Wherever a method is named below, the value is a machine-learned estimate of what it would give, not a calculation or measurement. Some random noise has been added.

The table lists the surrogate HSE06 pair binding energy (neutral charge states, negative if unbound) for a pair of adjacent defects in diamond comprising the C interstitial and substitutional P on the C site as about 3.33 eV.
In surrogate r2SCAN, the interfacial segregation energy associated with NbIr on SiGe(001) with a single Li interstitial at the interface (remark: an idealized interface) is -1.5 eV.
The pair dissociation energy (energy needed to split the neutral pair into isolated neutral defects) obtained with surrogate HSE06 for N at an interstitial site and Mg substituting for Si in adjacent positions in the SiGe (F-43m) lattice is about 1.92 eV.
For a system consisting of a defect pair in SiGe, ordered as zinc blende (the real alloy is random) with the Ag_i defect next to W substituting for Ge, the surrogate HSE06 defect binding energy (pair and separate parts all uncharged, positive means bound) is 1.45 eV.
The binding energy (energy released when two neutral defects form a neutral pair) obtained with surrogate HSE06 for Cd occupying one Ge site in the first coordination shell of one Ag atom in place of a host Ge atom in SiGe is about 0.29 eV.
For the Ru interstitial bound to a vacancy decorated with two As on adjacent substitutional sites in germanium (remark: all defects neutral), surrogate HSE06 gives the binding energy of the added interstitial as 3.40 eV.
